Machine-learning estimates for possibly hypothetical materials (not first-principles results).

ML-r2SCAN run on amorphous SiO2–HfO2 dielectric stack incorporating a layer of W–Dy–O with cation fractions of 50% W and 50% Dy (remark: a learned potential made the glass; this method failed a lab check; the HfO2 is largely crystalline) finished: ΔVth = -0.205 V
ML-r2SCAN run on amorphous SiO2–HfO2 dielectric stack incorporating a layer of Gd–Nb–O with cation fractions of 75% Gd and 25% Nb (remark: a learned potential made the glass; this method failed a lab check; the HfO2 is largely crystalline) finished: ΔVth = -0.305 V
ML-r2SCAN run on amorphous SiO2–HfO2 dielectric stack incorporating a layer of Mo–Ce–O with cation fractions of 75% Mo and 25% Ce (remark: a learned potential made the glass; this method failed a lab check; the HfO2 is largely crystalline) finished: ΔVth = -0.395 V
ML-r2SCAN run on amorphous SiO2–HfO2 dielectric stack incorporating a layer of Rb–Tb–O with cation fractions of 50% Rb and 50% Tb (remark: a learned potential made the glass; this method failed a lab check; the HfO2 is largely crystalline) finished: ΔVth = -1.210 V
ML-r2SCAN run on amorphous SiO2–HfO2 dielectric stack incorporating a layer of Sc–Sr–O with cation fractions of 75% Sc and 25% Sr (remark: a learned potential made the glass; this method failed a lab check; the HfO2 is largely crystalline) finished: ΔVth = -0.453 V
ML-r2SCAN run on amorphous SiO2/HfO2 with an oxide layer of 75% Tb and 25% Ti (remark: a learned potential made the glass; this method failed a lab check; the HfO2 is largely crystalline) finished: ΔVth = -0.299 V
ML-r2SCAN run on (Po,Yb)Ox-inserted amorphous SiO2/HfO2 at a cation dose of 10.9×10¹⁴ cm⁻² (50% Po, 50% Yb) (remark: a learned potential made the glass; this method failed a lab check; the HfO2 is largely crystalline) finished: ΔVth = -0.693 V
ML-r2SCAN run on amorphous SiO2–HfO2 dielectric stack incorporating a layer of U–Nb–O with cation fractions of 75% U and 25% Nb (remark: a learned potential made the glass; this method failed a lab check; the HfO2 is largely crystalline) finished: ΔVth = -0.248 V
ML-r2SCAN run on amorphous SiO2/HfO2 with an oxide layer of 75% Ba and 25% Th (remark: a learned potential made the glass; this method failed a lab check; the HfO2 is largely crystalline) finished: ΔVth = -1.148 V
ML-r2SCAN run on amorphous SiO2–HfO2 dielectric stack incorporating a layer of Sm–Ti–O with cation fractions of 75% Sm and 25% Ti (remark: a learned potential made the glass; this method failed a lab check; the HfO2 is largely crystalline) finished: ΔVth = -0.363 V
ML-r2SCAN run on amorphous SiO2–HfO2 dielectric stack incorporating a layer of Sn–B–O with cation fractions of 75% Sn and 25% B (remark: a learned potential made the glass; this method failed a lab check; the HfO2 is largely crystalline) finished: ΔVth = -0.041 V
ML-r2SCAN run on amorphous SiO2/HfO2 with an oxide layer of 50% Tb and 50% Ge (remark: a learned potential made the glass; this method failed a lab check; the HfO2 is largely crystalline) finished: ΔVth = -0.211 V
ML-r2SCAN run on amorphous SiO2–HfO2 dielectric stack incorporating a layer of Sm–Ra–O with cation fractions of 75% Sm and 25% Ra (remark: a learned potential made the glass; this method failed a lab check; the HfO2 is largely crystalline) finished: ΔVth = -0.700 V
ML-r2SCAN run on amorphous SiO2–HfO2 dielectric stack incorporating a layer of Al–Mg–O with cation fractions of 75% Al and 25% Mg (remark: a learned potential made the glass; this method failed a lab check; the HfO2 is largely crystalline) finished: ΔVth = 0.013 V
ML-r2SCAN run on amorphous SiO2–HfO2 dielectric stack incorporating a layer of Gd–Ca–O with cation fractions of 75% Gd and 25% Ca (remark: a learned potential made the glass; this method failed a lab check; the HfO2 is largely crystalline) finished: ΔVth = -0.592 V
ML-r2SCAN run on amorphous SiO2/HfO2 with an oxide layer of 50% Rb and 50% Zr (remark: a learned potential made the glass; this method failed a lab check; the HfO2 is largely crystalline) finished: ΔVth = -1.154 V